Surrogate-model predictions

According to ML-estimated r2SCAN+rVV10, P21/m Ta2Se3(10-1) on Pm-3m MgAg(110) has a work of separation of 0.83 J/m².
According to ML-estimated r2SCAN+rVV10, Im-3m Nb(110) on P42/mnm SnO2(100) (remark: this method failed a lab check: work of separation) has a work of separation of 4.41 J/m².
At the ML-estimated r2SCAN+rVV10 level, Fm-3m ZrN (100) deposited on Imm2 Cu$_{2}$GeTe$_{3}$ (010) shows a work of separation of 1.01 J/m².
At the ML-estimated r2SCAN+rVV10 level, R-3m Bi$_{2}$Te$_{3}$ (0001) deposited on R-3m B (10-11) shows a work of separation of 1.6 J/m².